Within ML-r²SCAN, trigonal Ni₉Cu₉Al₃Ge₂ (P321, trigonal) is found to have a plasma energy ħω_p of 4.07 eV.
Within ML-r2SCAN+rVV10, tetragonal Ta₂Sn₂Cu₅Te₁₀ (P4̄, tetragonal) is found to have a plasma energy ħω_p of 1.24 eV.
Sc5Rh4Cu (Pc) was studied in ML-r²SCAN, where its plasma energy ħω_p equals 3.73 eV.
tetragonal Sn₄TiNi (I4/mcm, tetragonal) was studied in ML-r²SCAN, where its plasma energy ħω_p equals 3.22 eV.
monoclinic Ga₂Mg₃La₁₆Li (C2/m, monoclinic) was studied in ML-r²SCAN, where its plasma energy ħω_p equals 1.85 eV.
tetragonal Zn₂Ti₂LuC (P4/mmm, tetragonal) was studied in ML-r²SCAN, where its plasma energy ħω_p equals 2.93 eV.
Within ML-r²SCAN, Y2PdSn (Amm2) is found to have a plasma energy ħω_p of 2.85 eV.
Within ML-r²SCAN, Sc3RuPt2Ge3 (Amm2) is found to have a plasma energy ħω_p of 3.65 eV.
ScCo6In5 (Immm) was studied in ML-r²SCAN, where its plasma energy ħω_p equals 2.64 eV.
orthorhombic In₃Ru₃V₂ (C222₁, orthorhombic) was studied in ML-r²SCAN, where its plasma energy ħω_p equals 2.05 eV.
trigonal Rh₃CuCo₂Y₆ (P3̄1c, trigonal) was studied in ML-r²SCAN, where its plasma energy ħω_p equals 3.10 eV.
Within ML-r²SCAN, HfNbSn (P4/nmm) is found to have a plasma energy ħω_p of 3.94 eV.
Within ML-r²SCAN, tetragonal CoCr₃Zn₃₆V₁₁ (P4mm, tetragonal) is found to have a plasma energy ħω_p of 2.20 eV.
triclinic Hf₃CoSi₃Ru₂ (P1̄, triclinic) was studied in ML-r²SCAN, where its plasma energy ħω_p equals 2.41 eV.
Ti4MoIn3 (I4/mmm) was studied in ML-r²SCAN, where its plasma energy ħω_p equals 1.95 eV.
orthorhombic Hf₃Ga₃Ni₈Ge₆Pt₄ (Imm2, orthorhombic) was studied in ML-r²SCAN, where its plasma energy ħω_p equals 2.65 eV.
Within ML-r²SCAN, tetragonal PtNi₃ (I4/mmm, tetragonal) is found to have a plasma energy ħω_p of 6.12 eV.
Within ML-r2SCAN+rVV10, orthorhombic La₅SiBi₂ (Pnma, orthorhombic) is found to have a plasma energy ħω_p of 1.35 eV.
Within ML-r²SCAN, V5Pt3 (Cmmm) is found to have a plasma energy ħω_p of 3.12 eV.
Within ML-r²SCAN, Zr5AlPb3 (P63/mcm) is found to have a plasma energy ħω_p of 2.58 eV.
orthorhombic MoW₅ (Cmmm, orthorhombic) was studied in ML-r²SCAN, where its plasma energy ħω_p equals 7.17 eV.
monoclinic SnPt₆Y₂ (C2/m, monoclinic) was studied in ML-r²SCAN, where its plasma energy ħω_p equals 3.57 eV.
orthorhombic AlIr₃Sc₂ (Cmmm, orthorhombic) was studied in ML-r²SCAN, where its plasma energy ħω_p equals 2.14 eV.
tetragonal SnNiTe₃ (P4/mmm, tetragonal) was studied in ML-r2SCAN+rVV10, where its plasma energy ħω_p equals 3.51 eV.
Within ML-r²SCAN, rhombohedral Pd₇Cu₄FeGaMn (R32, rhombohedral) is found to have a plasma energy ħω_p of 4.36 eV.
Within ML-r2SCAN, from the Fermi surface, Zr6MoBi2 (P-62m) is found to have a ⟨ħω_p⟩ of 2.08 eV.
Mn2Nb7CoGe4 (Imm2) was studied in ML-r²SCAN, where its plasma energy ħω_p equals 1.86 eV.
Within ML-r²SCAN, Bi3Co7B2 (R-3m) is found to have a plasma energy ħω_p of 2.11 eV.
cubic NiAsSe (P2₁3, cubic) was studied in ML-r²SCAN, where its plasma energy ħω_p equals 3.42 eV.
CaBe2Ge2-type Ir₂LaSi₂ was studied in ML-r²SCAN, where its plasma energy ħω_p equals 3.83 eV.
orthorhombic GaAu₂Sn₂Zn (Pmc2₁, orthorhombic) was studied in ML-r²SCAN, where its plasma energy ħω_p equals 5.53 eV.
monoclinic Au₃CuN₆ (P2₁/m, monoclinic) was studied in ML-r²SCAN, where its plasma energy ħω_p equals 1.95 eV.